Bi2 Cu2 O2 Se1 Te1 (space group P212121) was studied in ML-DFT-r2SCAN, where its ε_inf equals 13.7.
Within ML-DFT-r2SCAN, Ag1 C2 N3 (space group Cmc21) is found to have an E_f of 0.26 eV per atom.
Within ML-DFT-r2SCAN, amorphous As74Ta23Al3 oxynitride with 11% N (remark: a learned potential made the glass) is found to have a predicted bandgap energy with band tails included of 2.80 eV.
Within ML-r2SCAN+rVV10, GeSi7P8 (space group Cm) is found to have a G-modulus of 40.8 GPa.
a-SiO2–Bi2O3–TiO2 (71.1 mol% SiO2, 11.1 mol% Bi2O3, 17.8 mol% TiO2) was studied in ML-r2SCAN with HSE06's shift (remark: a learned potential made the glass; this method failed a lab check), where its predicted Tauc gap equals 4.41 eV.
Cu1 Gd2 O6 Ti1 (space group R-3m) was studied in ML-DFT-r2SCAN, where its predicted E_g equals 0.44 eV.
Within ML-r2SCAN+rVV10 with HSE06 band edges, hexagonal Pt2B(0001)/cubic BaO(100) (remark: this method failed a lab check) is found to have an n-type Schottky barrier of 1.54 eV.
the HfRu–SiGe(001) interface was studied in ML-r2SCAN with HSE06 band edges (remark: this method failed a lab check), where its n-type Schottky barrier equals 0.55 eV.
SnCuP2 (space group Pnma) was studied in ML-DFT-HSE06, where its predicted E_g equals 0.00 eV.
the (010) Ga4 Ni4 Y3 surface (space group Immm) was studied in ML-DFT-r2SCAN, where its r²SCAN adsorption energy of NH3 equals -1.09 eV.
the (11-20) Al1 Pt9 Zn17 surface (space group R3m) was studied in ML-DFT-r2SCAN, where its surface energy equals 1.28 J m⁻².
Within ML-DFT-PBEsol, Cu1 Ir2 Ni1 (space group P4/nmm) is found to have an electrical resistivity at 300 K of 11.1 μΩ-cm.
Within ML-DFT-r2SCAN, InZr on amorphous SiO2 (remark: a learned potential made the glass) is found to have a W_sep (unrelaxed) of 0.45 J m⁻².
Within an ML model of a dielectric-dependent hybrid+SOC, the LaAl0.25Y0.75O3/LaScO3 heterojunction, pseudomorphic on NdScO3(001) (remark: this method failed a lab check) is found to have a valence band discontinuity ΔE_v (positive if higher in LaAl0.25Y0.75O3) of 0.00 eV.
Within ML-DFT-r2SCAN, langasite-type Ba3Ga2Ge4O14 is found to have a total (electronic + ionic) dielectric constant of 10.2.
Within ML-DFT-r2SCAN, Sr6Li14Sc6Os2O27 (space group C2/c) is found to have a total (electronic + ionic) dielectric constant of 17.8.